Surrogate-model predictions

## scandium(0001)/nickel disilicide (111) (fluorite type) interface
ML-estimated r²SCAN+rVV10 results
remark: this method has passed no lab check, and failed one on pairs that react
W_sep: 3.45 J m⁻²

## R-3 YI3(0001) on P63/mmc GaSe(0001)
ML-estimated r²SCAN+rVV10 results
W_sep: 0.19 J m⁻²

## gallium(010)/barium oxide (110) (rock salt type) interface
ML-estimated r²SCAN+rVV10 results
remark: this method failed a lab check: a work of adhesion's change between two substrates
W_sep: 1.29 J m⁻²

## R-3m LaCuO2(01-12) on I4/mmm K2MgH4(001)
ML-estimated r²SCAN+rVV10 results
W_sep: 0.56 J m⁻²

## La(001) on V-ended V3Si(111) (A15 structure)
ML-estimated r²SCAN+rVV10 results
remark: this method has passed no lab check, and failed one on pairs that react
W_sep: 2.75 J m⁻²

## ruthenium aluminide (110)/calcium molybdate (112) (scheelite type) interface
ML-estimated r²SCAN+rVV10 results
remark: this method failed a lab check: a work of adhesion's change between two substrates
W_sep: 0.95 J m⁻²

## P63/mmc Ru(0001) on I41/amd Sn(110)
ML-estimated r²SCAN+rVV10 results
W_sep: 3.08 J m⁻²

## SiGe(110) [F-43m] with a strontium indate (001) [Pnma] overlayer
ML-estimated r²SCAN+rVV10 results
W_sep: 1.71 J m⁻²

## silicon nitride (10-10) [P63/m] with a NbAu2(11-20) [P6/mmm] overlayer
ML-estimated r²SCAN+rVV10 results
remark: this method failed a lab check: work of separation
W_sep: 2.77 J m⁻²

## niobium(110) [Im-3m] with a bismuth ruthenate (110) [Fd-3m] overlayer
ML-estimated r²SCAN+rVV10 results
W_sep: 4.65 J m⁻²

## barium tungstate (001) [I41/a] with an yttrium phosphide (100) [Fm-3m] overlayer
ML-estimated r²SCAN+rVV10 results
remark: this method failed a lab check: work of separation
W_sep: 1.02 J m⁻²

## silver thiophosphate (100) [Pmn21] with a molybdenum disulfide (0001) [P63/mmc] overlayer
ML-estimated r²SCAN+rVV10 results
W_sep: 0.25 J m⁻²